According to ML-r²SCAN+U, triclinic Ni3V2CrP6O24 [No. 1] has an elastic tensor component C12 of 113 GPa.

At the ML-r2SCAN level, orthorhombic CaCu2GeS4 [No. 31] shows a magnitude of dh of 1.04 pC/N.

At the ML-r2SCAN level, Y6In5Mg [Cmmm] shows a maximum ρλ over the transport axes of 28.0 ×10⁻¹⁶ Ω m².

At the ML-r2SCAN level, cubic Mg23Ce6Si [No. 225] shows a reflectance at a wavelength of 633 nm of 63.2 %.

According to ML-r2SCAN, tetragonal TaLaRbKO5 [No. 129] has an elastic tensor component C66 of 28.3 GPa.

According to ML-r2SCAN, trigonal Pt12Y2Ge7 [No. 147] has a volume-normalised absorption cross-section of a small spherical particle in water over 400–700 nm of 14.7 μm²/μm³.

According to ML-r²SCAN+rVV10, tetragonal Ge2YZrO [No. 123] has an interband contribution to ε2 at 1.5 eV of 15.3.

At the ML-r2SCAN level, tetragonal HfBa2O2S2 [No. 139] (at T = 300 K) shows a phonon frequency below which 90% of the heat is carried of 243 cm⁻¹.

According to ML-r2SCAN, triclinic Sc4RbCs3Te6O20 [No. 2] has an electron polaron stabilization energy of 258 meV.

According to ML-r2SCAN, Pt4GeSc7 [R3] has a density ρ of 8.20 g/cm^3.

At the ML-r2SCAN level, rhombohedral Hf2YCs2Te2N3 [No. 166] shows a net spin moment of 0.000 μB per atom.

At the ML-r2SCAN level, Ca2LaTa2 [P4/mbm] shows a ρ0 × λ of 23.0 ×10⁻¹⁶ Ω m².

According to ML-r2SCAN, tetragonal SrEu2Si2O7 [No. 113] has a CB1–CB2 separation within the CBM spin channel of 0.99 eV.

At the ML-r2SCAN level, CrWAl24 [C2/m] shows an elastic modulus (E) of 155 GPa.

According to ML-r2SCAN, tetragonal Pd4TiZr2As4 [No. 121] has a vibrational free energy at 298 K of -21 meV atom⁻¹.

According to ML-r2SCAN, tetragonal Y4GeRh2Cu [No. 123] has a real permittivity ε′ at 633 nm of -0.9.

According to ML-r2SCAN, Y3Rh4Si4 [Immm] has a lowest free-carrier plasma energy of 2.51 eV.

According to ML-r²SCAN+rVV10, Y4RuTe3 [Cmmm] has an interband contribution to ε2 at 0.75 eV of 10.2.

According to ML-r2SCAN, triclinic BaH2SiP4O14 [No. 2] has a zero-point energy of 119 meV atom⁻¹.

At the ML-r²SCAN shifted to the HSE06 gap level, KBeCrS3 [Cmcm] shows a 589 nm refractive index of 2.63.

At the ML-r2SCAN level, rhombohedral BiCrUHf4C4 [No. 166] shows an interband contribution to ε2 at 0.5 eV of 50.

At the ML-r2SCAN level, orthorhombic InZrHf2C [No. 59] shows a volume-normalised absorption cross-section of a small spherical particle in water over 400–700 nm of 10.0 μm²/μm³.

According to ML-HSE06 with spin–orbit coupling, the interface of SiGe (75% Ge) with SiGe (50% Ge), coherently strained to (001)-oriented Si0.78125Ge0.21875 has an estimated band gap of the first layer of 0.72 eV.

According to ML-r²SCAN+rVV10, Ba2SeS [R-3m] has a bulk modulus B of 43 GPa.